Values estimated by a neural network for possibly hypothetical materials:

crystal  space group  case  method  energy to exchange two nearby atoms [eV]
Mn2GeTe3  Imm2  Mn–Ge exchange defect, charge: 0  ML-r2SCAN+rVV10  0.2
Pt2Al3  P-3m1  Al–Pt exchange defect, charge: 0  ML-r2SCAN  2.8
BaAu2AlGe  P4/nmm  Au–Al exchange defect, charge: 0  ML-r2SCAN  0.4
TaRh3  Pm-3m  Rh–Ta exchange defect, charge: 0  ML-r2SCAN  3.2
In8Ga7SbAs16  P-1  Ga–In exchange defect, charge: 0  ML-r2SCAN+rVV10  -0.3
FeCoSi2  P4/mmm  Co–Fe exchange defect, charge: 0  ML-r2SCAN  0.1
Rh4PtZn5  P4/mmm  Zn–Rh exchange defect, charge: 0  ML-r2SCAN  0.8
Ir2CuSi4  R-3m  Cu and Ir on each other's sites, charge: 0  ML-r2SCAN  0.6
Ra2BiTaO6  C2/m  Bi and Ta on each other's sites, charge: 0  ML-r2SCAN  1.0
ordered Ba0.5Ca0.5Pd2In  P-6m2  Ba–Pd exchange defect, charge: 0  ML-r2SCAN  3.0
Ta2Ge3Ga  P4/mmm  Ta–Ga exchange defect, charge: 0  ML-r2SCAN  1.7
Sm4Sc3Co2  P2/m  Sc–Sm exchange defect, charge: 0  ML-r2SCAN  0.2
Sc4AuMg3  P4/mmm  Mg–Au exchange defect, charge: 0  ML-r2SCAN  0.1
Bi2AlPd2  C2/m  Al–Bi exchange defect, charge: 0  ML-r2SCAN+rVV10  1.2
Cr21Se8  I4/m  Cr–Se exchange defect, charge: 0  ML-r2SCAN  2.0
ZrTa8Pb6O29  P6_3mc  Ta–Zr exchange defect, charge: 0  ML-r2SCAN+rVV10  0.1
Cs2CuO3  Cmcm  Cs and O on each other's sites, charge: 0  ML-r2SCAN  3.8
HfFe4Pd  F-43m  Fe–Pd exchange defect, charge: 0  ML-r2SCAN  0.3
Cs2RbRuF6  P4/nmm  F–Cs exchange defect, charge: 0  ML-r2SCAN  3.5
Gd3Al5O12 garnet  -  Al–Gd exchange defect, charge: 0  ML-r2SCAN  3.6
SrCd3Se4  P-43m  Cd–Sr exchange defect, charge: 0  ML-r2SCAN+rVV10  0.1
IrSbS  Pbca  Ir–S exchange defect, charge: 0  ML-r2SCAN+rVV10  4.5
AlNbN2  P4/mmm  Nb–Al exchange defect, charge: 0  ML-r2SCAN  -0.3
MgB2O(OH)6  P4_2/n  Mg–H exchange defect, charge: 0  ML-r2SCAN  1.7
Fe3ZnB2  C2/m  Zn–Fe exchange defect, charge: 0  ML-r2SCAN  1.1
Li2MoTe3  Cmc21  Mo and Te on each other's sites, charge: 0  ML-r2SCAN  5.0
AgZn2TlSe4  I-42m  Tl and Zn on each other's sites, charge: 0  ML-r2SCAN+rVV10  0.3
LaAgPt  Pnma  Ag–Pt exchange defect, charge: 0  ML-r2SCAN  0.5
VWO5  Cm  tungsten–vanadium anti-site defect pair, charge: 0  ML-r2SCAN+U  -0.1
ordered In0.8Al0.2Sb  R3m  Al–In exchange defect, charge: 0  ML-r2SCAN+rVV10  -0.1
ordered BiAs0.5P4.5  Fm-3  P–As exchange defect, charge: 0  ML-r2SCAN+rVV10  0.2
La2Pd3Ge5  Ibam  Ge–Pd exchange defect, charge: 0  ML-r2SCAN  0.8